Pr4B4O11F2 (Cmmm) / ML-r2SCAN shifted to the HSE06 gap / η_max of an ideal 0.5 μm thick solar cell (direct transitions only): 0 %
Ba3U2PuO9 (C2/m) / ML-r2SCAN shifted to the HSE06 gap / η_max of an ideal 0.5 μm thick solar cell (direct transitions only): 18 %
CaSn2TeO6 (P2_1/c) / ML-r2SCAN shifted to the HSE06 gap + SOC / η_max of an ideal 0.5 μm thick solar cell (direct transitions only): 4 %
Li2FeAlO4 (P2/m) / ML-r2SCAN+U shifted to the HSE06 gap / η_max of an ideal 0.5 μm thick solar cell (direct transitions only): 1 %
TlAsBr6 (P-31m) / ML-r2SCAN+rVV10 shifted to the HSE06 gap / η_max of an ideal 0.5 μm thick solar cell (direct transitions only): 16 %
Pb10H10F2N2OCo (P-1) / ML-r2SCAN+rVV10 shifted to the HSE06 gap / η_max of an ideal 0.5 μm thick solar cell (direct transitions only): 15 %
Cs3TeS2 (P-62m) / ML-r2SCAN+rVV10 shifted to the HSE06 gap / η_max of an ideal 0.5 μm thick solar cell (direct transitions only): 6 %
Ge12H4F4Cl2P2 (P-1) / ML-r2SCAN+rVV10 shifted to the HSE06 gap / η_max of an ideal 0.5 μm thick solar cell (direct transitions only): 19 %
KTlSiSeO2 (C2/m) / ML-r2SCAN+rVV10 shifted to the HSE06 gap / η_max of an ideal 0.5 μm thick solar cell (direct transitions only): 1 %
LaCuOS (lanthanum copper oxysulfide) (P4/nmm) / ML-r2SCAN shifted to the HSE06 gap / η_max of an ideal 0.5 μm thick solar cell (direct transitions only): 4 %
La2LiGaTe5 (Cmc2_1) / ML-r2SCAN+rVV10 shifted to the HSE06 gap / η_max of an ideal 0.5 μm thick solar cell (direct transitions only): 26 %
Ca2TlGeF8 (P-1) / ML-r2SCAN shifted to the HSE06 gap / η_max of an ideal 0.5 μm thick solar cell (direct transitions only): 0 %